Properties predicted by machine learning for real and hypothetical materials (not simulated directly).

| Compound | Method | Remark | n-SBH [eV] |
|---|---|---|---|
| VPd3 on InGaP2(110) | ML-r²SCAN with HSE06 band edges | this method failed a lab check | 0.89 |
| ScNi₂Ga on top of germanium (110) | ML-r²SCAN with HSE06 band edges | this method failed a lab check | 0.38 |
| NbRh on top of gallium nitride (0001̄) | ML-r²SCAN with HSE06 band edges | this method failed a lab check | 0.60 |
| NbCr₂ on top of SiGe (110) | ML-r²SCAN with HSE06 band edges | this method failed a lab check | 0.59 |
| ZrPt₃ on top of α-Ga₂O₃ (0001) | ML-r²SCAN with HSE06 band edges | this method failed a lab check | 0.79 |
| LaH2 on β-Ga2O3(-201) | ML-r²SCAN with HSE06 band edges | this method failed a lab check | -0.27 |
| Ni₃Ge on top of aluminum phosphide (001) | ML-r²SCAN with HSE06 band edges | this method failed a lab check | 0.72 |
| TiFe on AlGaN2(0001) | ML-r²SCAN with HSE06 band edges | this method failed a lab check | 0.90 |
| Au₃In on top of boron arsenide (001) | ML-r²SCAN with HSE06 band edges | this method failed a lab check | 1.39 |
| Hf₅Si₃ on top of diamond (111) | ML-r²SCAN with HSE06 band edges | this method failed a lab check | 4.11 |
| ScNi2 on α-Ga2O3(0001) | ML-r²SCAN with HSE06 band edges | this method failed a lab check | 0.04 |
| VIr3 on InAlAs2(110) | ML-r²SCAN with HSE06 band edges | this method failed a lab check | 0.48 |